These calculated values have been blurred a little, so none is exact

formula, space group, system, theory, neutral binding energy [eV]
θ-Al2O3, C2/m, Mg on Al's site next to a vacancy of O, approximate HSE06, 3.61